# Output of a DFT surrogate for possibly hypothetical materials

Task: estimate the ML-r²SCAN result for a single hafnium impurity atom in hexagonal gold (P6$_3$/mmc, no. 194).
Answer: heat of solution from its element -1.64 eV

Q: What does ML-r²SCAN give for monoclinic Mo$_3$Ni$_2$Ti$_2$O$_{12}$ (C2, no. 5)?
A: The estimated band gap is 0.30 eV.

Task: estimate the ML-r²SCAN result for the (10$\bar{1}$0) surface plane of trigonal In$_3$Ca$_3$SbSi$_2$O$_{14}$ (P321, no. 150).
Answer: ionization potential 6.69 eV

Q: What does ML-r²SCAN give for tetragonal Ti$_2$ZrSi (P4/mmm, no. 123)?
A: The estimated band gap is 0.00 eV.